Machine-learning estimates

orthorhombic Zn2CuPdF4 (Fmmm, No. 69)
functional: ML-r²SCAN+U+rVV10
optical reflectivity R at 450 nm: 18.1 %

hexagonal Pt9Ag3C5 (P-62m, No. 189)
functional: ML-r2SCAN
optical reflectivity R at 450 nm: 47.2 %

hexagonal Y3IrN2Te3 (P-62m, No. 189)
functional: ML-r2SCAN
optical reflectivity R at 450 nm: 35.7 %

monoclinic W3Al2Si4 (C2, No. 5)
functional: ML-r2SCAN
optical reflectivity R at 450 nm: 45.8 %

hexagonal Zr9Re4O (P63/mmc, No. 194)
functional: ML-r2SCAN
optical reflectivity R at 450 nm: 54.3 %

orthorhombic Sr3Mg2In (Cmmm, No. 65)
functional: ML-r2SCAN
optical reflectivity R at 450 nm: 60.4 %

tetragonal Ag3GeS4 (I-42m, No. 121)
functional: ML-r2SCAN
optical reflectivity R at 450 nm: 18.3 %

Nb2V3Si (R-3m)
functional: ML-r2SCAN
optical reflectivity R at 450 nm: 56.6 %